Estimated by a model fitted to DFT

With ML-estimated r²SCAN+rVV10, we obtain for Bi2Ru2O7(110)/FeCo(110) a W_sep of 2.74 J m⁻².
With ML-estimated r²SCAN+rVV10, we obtain for cubic ZrO2(111)/SnSb2Te4(0001) a W_sep of 0.34 J m⁻².
Calculations on Sc5Si3(10-10)/Au(110) with ML-estimated r²SCAN+rVV10 yield a W_sep of 3.51 J m⁻².
Calculations on Pm-3m PdCu3(100) on Fd-3m ZnCr2O4(100) with ML-estimated r²SCAN+rVV10 (remark: this method failed a lab check: work of separation) yield a W_sep of 2.09 J m⁻².
Calculations on PtAl(111)/SmRh(100) with ML-estimated r²SCAN+rVV10 yield a W_sep of 3.96 J m⁻².
With ML-estimated r²SCAN+rVV10, we obtain for In(101)/MoO2(−101) (remark: this method has passed no lab check, and failed one on pairs that react) a W_sep of 0.75 J m⁻².
With ML-estimated r²SCAN+rVV10, we obtain for Li(110)/KCl(100) (remark: this method failed a lab check: work of separation) a W_sep of 0.2 J m⁻².
Calculations on Ir3Si(001)/Pb(100) with ML-estimated r²SCAN+rVV10 yield a W_sep of 2.78 J m⁻².
Calculations on Nb(100)/Si(100) with ML-estimated r²SCAN+rVV10 (remark: this method failed a lab check: work of separation) yield a W_sep of 4.3 J m⁻².
With ML-estimated r²SCAN+rVV10, we obtain for Fm-3m TaC(100) on Pm-3m SrTiO3(100) (remark: this method failed a lab check: work of separation) a W_sep of 1.37 J m⁻².
With ML-estimated r²SCAN+rVV10, we obtain for ScS(100)/KI(100) (remark: this method failed a lab check: work of separation) a W_sep of 0.2 J m⁻².
With ML-estimated r²SCAN+rVV10, we obtain for NbAu2(11-20)/hexagonal YSi2(10-11) a W_sep of 2.65 J m⁻².
Calculations on LaTaO4(100)/RbLaO2(10-14) with ML-estimated r²SCAN+rVV10 yield a W_sep of 1.12 J m⁻².
Calculations on ε-GaSe(0001)/BaAu2P4(001) with ML-estimated r²SCAN+rVV10 yield a W_sep of 0.24 J m⁻².
Calculations on P-31m Ta2N(10-10) on R-3 ZnSnF6(01-12) with ML-estimated r²SCAN+rVV10 (remark: this method failed a lab check: work of separation) yield a W_sep of 3.15 J m⁻².
With ML-estimated r²SCAN+rVV10, we obtain for Be(0001)/Cr(100) a W_sep of 3.25 J m⁻².